Every entry in this file is a machine-learned estimate of what the listed functional would return, not a calculated or measured result. Some random noise has been added.

The pair binding energy (energy of the isolated neutral defects minus that of the neutral pair) for the Pt_Ge substitutional defect and the Co-on-Ge substitution in adjacent positions in the SiGe, ordered as zinc blende (the real alloy is random) lattice, according to estimated HSE06, is 0.0 eV.
For the neutral complex binding energy of a pair of adjacent defects in SiGe comprising one Au atom in an interstitial position and one C atom in an interstitial position, estimated HSE06 yields 1.4 eV.
The estimated r2SCAN result for the solute segregation energy (energy with the dopant at its preferred interface site less that with it in the semiconductor) of the Li_i defect at an interface site in the YRh5/Ge(111) stack (remark: an idealized interface) is -0.49 eV.
Result for the Nb(110)-on-NaCl(110) (rock salt structure) interface carrying an amount of F equivalent to 1/2 ML (remark: this method failed a lab check: a work of adhesion's change between two substrates), estimated r2SCAN+rVV10 level, relaxed separation energy per unit area: 0.8 J/m2.
According to estimated r2SCAN, the segregation energy (minimum dopant energy over interface sites minus its energy within the semiconductor) for an extra Sc atom between lattice sites placed at the GdSi (FeB type)-on-Si(110) interface (remark: an idealized interface) equals -1.7 eV.
The estimated r2SCAN data give the separation energy per unit area (after relaxation, impurity kept on the side that minimizes the energy) for the Sn(100)/B-type pentoxide-type Nb2O5(111) boundary decorated with Zr at an areal density of 6.0 nm^-2 (remark: not checked against measurements) as about 0.94 J/m².
